# Predictions of a model fitted to DFT for materials that may not exist (not calculations)

Crystal, Space group, System, Method, Remark, Result
Cu4Er3N4, Immm, (011) face, ML-r2SCAN, -, E_vac − EF 3.4 eV
rutile-structured ZnF2(110)/Na(110) interface, -, -, ML-r2SCAN+rVV10, this method failed a lab check, ideal work of separation (W_sep) 1.0 J/m2
Zr2Ni/N-terminated diamond(110) Schottky contact, -, -, ML-r2SCAN with HSE06 band edges, this method failed a lab check, n-type SBH 2.8 eV
B4BaO8Pb, Imm2, -, ML-r2SCAN, -, average electron effective mass 1.3 m₀
Ge2Na2O7Sr2, P-31m, (10-10) face, ML-r2SCAN, -, IP 4.5 eV
Ca2Ir4Ge3Si, P-4m2, -, ML-r2SCAN, -, shear modulus G 48 GPa
Al7AuZn4, P3m1, -, ML-r2SCAN, -, electrical resistivity at 300 K 7 μΩ cm
Ba7Cu16MnO16, I-42m, "V_Cu center, in the growth that favours it most", ML-r2SCAN with HSE06 band edges, further charges may be stable, defect formation energy E^f for a mid-gap Fermi level 0.4 eV
Ba3Bi2O6, I4/mmm, "(301) face, from the bulk band edges", ML-r2SCAN, -, IP 3.0 eV
Fr2Cs2SiP16, I222, -, ML-r2SCAN+rVV10, -, hole effective mass mh* 5 m₀
C12H12BrP, C2/m, -, ML-r2SCAN+rVV10, without LO-TO splitting, maximum zone-center phonon frequency (no LO-TO splitting) 3139 cm^-1
H7LiMg2Ru, P63/mmc, Ni_Mg center, ML-HSE06, further charges may be stable, (1-/0) CTL above the VBM 3.1 eV
Hf9N7Sc, P-31m, (2-1-11) face, ML-r2SCAN, -, E_vac − EF 3.3 eV
O8Ta2Zn3, C2/c, -, ML-r2SCAN, -, high-frequency dielectric constant ε∞ 4.1
Fe63Ga20P17 glass (at.%), -, -, ML-r2SCAN, a learned potential made the glass; the modulus is about 15% above a fully relaxed glass's, Young's modulus (Y) 128 GPa
cubic LiCl(100)/rhombohedral BaSiF6(11-20) heterostructure, -, -, ML-r2SCAN+rVV10 with HSE06 band edges, -, hole barrier from LiCl into BaSiF6 2.7 eV